Surrogate-model predictions

[estimated HSE06 hybrid DFT] 4H-silicon carbide (space group P6₃mc, No. 186), substitutional boron impurity at the carbon site complexed with an interstitial nitrogen atom (B_C–Nᵢ): binding energy Eb (Fermi energy at the conduction band edge, positive means attraction) = -0.34 eV
[ML-estimated HSE06 hybrid DFT] bixbyite In2O3 (space group Ia-3), Be on In's site next to Zn on In's site: binding energy Eb (Fermi energy at the conduction band edge, positive means attraction) = -0.28 eV
[ML-estimated r2SCAN meta-GGA] strontium titanate (space group I4/mcm, No. 140), interstitial tungsten diffusion, tetragonal, charge state +2: migration barrier = 1.83 eV
[estimated r2SCAN meta-GGA] zirconia (space group P4₂/nmc, No. 137), diffusion of zirconium-site gallium via zirconium vacancies, tetragonal, charge state -5: migration barrier = 2.58 eV
[ML-estimated HSE06 hybrid DFT] α-alumina, substitutional nitrogen impurity at the oxygen site complexed with an interstitial carbon atom (N_O–Cᵢ): binding energy Eb (neutral defects, positive means attraction) = 3.09 eV
[ML-estimated HSE06 hybrid DFT] IGZO (space group P2/m, No. 10), substitutional hafnium impurity at the zinc site complexed with an interstitial fluorine atom (Hf_Zn–Fᵢ), long-range-ordered alloy: binding energy Eb ((Hf_Zn–Fᵢ) (q = +1) formed from Hf_Zn (q = +2) + Fᵢ (q = -1), positive means attraction) = 1.04 eV
[ML-estimated HSE06 hybrid DFT] ordered Hf₀.₅Zr₀.₅O₂ (space group Pc, No. 7), interstitial copper diffusion, ordered ferroelectric, charge state +1: migration barrier = 1.15 eV
[ML-predicted HSE06 hybrid DFT] monoclinic hafnium oxide (space group P2₁/c, No. 14), substitutional lutetium impurity at the hafnium site complexed with a hafnium monovacancy (LuHf–VHf): binding energy Eb ((Lu_Hf–V_Hf) (q = -1) formed from Lu_Hf (q = -1) + V_Hf (q = 0), positive means attraction) = 0.25 eV
[ML-estimated HSE06 hybrid DFT] hafnium silicate (space group I4₁/amd, No. 141), substitutional fluorine impurity at the oxygen site complexed with an interstitial sodium atom (F_O–Naᵢ) (remark: shallow levels aren't counted): transition level (0/−2) above Ev = 6.53 eV
[estimated HSE06 hybrid DFT] β-silicon nitride, substitutional lanthanum impurity at the silicon site complexed with a silicon monovacancy (LaSi–VSi): binding energy Eb ((La_Si–V_Si) (q = +1) formed from La_Si (q = +1) + V_Si (q = 0), positive means attraction) = 3.58 eV
[ML-predicted HSE06 hybrid DFT] 2H-WSe2 (space group P63/mmc), Ca on W's site next to S on Se's site (remark: shallow levels aren't counted): double acceptor level (−1/−2) above Ev = 0.75 eV
[ML-r2SCAN meta-GGA] germanium dioxide (space group P3₁21, No. 152), interstitial nitrogen diffusion, α-quartz, charge state 0: migration barrier = 1.45 eV